* Mg<sub>4</sub>Au<sub>3</sub>Sn (Pmm2, No. 25): ML-DFT (r2SCAN) plasma frequency ω<sub>p</sub> 6.07 eV
* Ba<sub>6</sub>Y<sub>3</sub>Ga<sub>6</sub>Fe<sub>14</sub>Cu<sub>7</sub> (P31m, No. 157): ML-DFT (r2SCAN) plasma frequency ω<sub>p</sub> 1.92 eV
* MgZrAu<sub>2</sub> (P4/mmm, No. 123), (110)-oriented surface: ML-DFT (r2SCAN) work function 3.97 eV
* Cs2PdF6 (I-4m2): ML-DFT (r2SCAN) (remark: without LO-TO splitting) highest-frequency Γ mode without LO–TO splitting 603 cm⁻¹
* In<sub>0.1875</sub>Al<sub>0.125</sub>Ga<sub>0.6875</sub>As<sub>0.6875</sub>P<sub>0.3125</sub>/Ge heterojunction grown on GaAs(001): ML-HSE06 with spin–orbit coupling (remark: this method failed a lab check) VBO (In<sub>0.1875</sub>Al<sub>0.125</sub>Ga<sub>0.6875</sub>As<sub>0.6875</sub>P<sub>0.3125</sub> relative to Ge) -0.73 eV
* Ta<sub>2</sub>V<sub>3</sub>B<sub>2</sub> (C2/m, No. 12): ML-DFT (r2SCAN) K<sub>0</sub> 245 GPa
* WCoSi (Pnma), (101) surface: ML-DFT (r2SCAN) surface energy γ 2.73 J m-2
* Sn<sub>8</sub>W<sub>7</sub>S<sub>14</sub> (P3, No. 143): ML-r2SCAN+rVV10 ΔE<sub>f</sub> -0.61 eV/atom